Neural-network predictions (not simulated directly)

[ML-DFT (r2SCAN)] RhGa₃ (Cmcm): electrical resistivity at 300 K = 37.1 uOhm cm
[ML-DFT (r2SCAN)] Hf₆B₆MoPN₆ (P-3m1): electrical resistivity at 300 K = 37.0 uOhm cm
[ML-PBEsol with spin–orbit coupling] ScAsTe (P4/nmm): electrical resistivity at 300 K = 25.9 uOhm cm
[ML-DFT (r2SCAN)] HfSi (P3m1): electrical resistivity at 300 K = 20.8 uOhm cm
[ML-DFT (r2SCAN)] Rh₂Ga (I4/mmm): electrical resistivity at 300 K = 12.8 uOhm cm
[ML-DFT (r2SCAN)] TiV₅N₃ (Cm): electrical resistivity at 300 K = 42.2 uOhm cm
[ML-PBEsol with spin–orbit coupling] Sc8Ru2Al (Imm2): electrical resistivity at 300 K = 177 uOhm cm
[ML-PBEsol with spin–orbit coupling] TaPt₃ (I4/mmm): electrical resistivity at 300 K = 16.2 uOhm cm
[ML-PBEsol with spin–orbit coupling] La₃Hf₄Ta₂N₉ (P-3m1): electrical resistivity at 300 K = 35.2 uOhm cm
[ML-DFT (PBEsol)] MgMo₂CN₂ (P6₃/mmc): electrical resistivity at 300 K = 31.4 uOhm cm
[ML-DFT (r2SCAN)] G-phase Ti₆Ni₇Al₁₆: electrical resistivity at 300 K = 64 uOhm cm
[ML-DFT (r2SCAN)] HfCoPt2 (I4/mmm): electrical resistivity at 300 K = 13.5 uOhm cm
[ML-DFT (r2SCAN)] HfP (P6₃/mmc): electrical resistivity at 300 K = 29.7 uOhm cm
[ML-PBEsol with spin–orbit coupling] Nb₆WRh (Pm-3): electrical resistivity at 300 K = 38.2 uOhm cm
[ML-DFT (PBEsol)] HoNiGa (Pnma): electrical resistivity at 300 K = 46.0 uOhm cm
[ML-DFT (r2SCAN)] LaHf₅ZrCuN₆ (P2₁/m): electrical resistivity at 300 K = 48 uOhm cm
[ML-DFT (r2SCAN)] Fe3As (Pm-3n): electrical resistivity at 300 K = 30.2 uOhm cm
[ML-DFT (r2SCAN)] Ir2PdGe (P21/m): electrical resistivity at 300 K = 34.2 uOhm cm
[ML-DFT (PBEsol)] GdNi₂B₂C (I4/mmm): electrical resistivity at 300 K = 23.5 uOhm cm
[ML-DFT (r2SCAN)] TiTa₃C₄ (Pm-3m): electrical resistivity at 300 K = 16.9 uOhm cm
[ML-DFT (r2SCAN)] Sc₂HfPd₂Au (P4/mmm): electrical resistivity at 300 K = 22.1 uOhm cm
[ML-DFT (r2SCAN)] TaMoB3 (Cmcm): electrical resistivity at 300 K = 16.0 uOhm cm
[ML-DFT (r2SCAN)] MgMnZn2Ga2 (P-6m2): electrical resistivity at 300 K = 25.0 uOhm cm
[ML-DFT (r2SCAN)] Sc8CAs3Se3 (R-3m): electrical resistivity at 300 K = 46.4 uOhm cm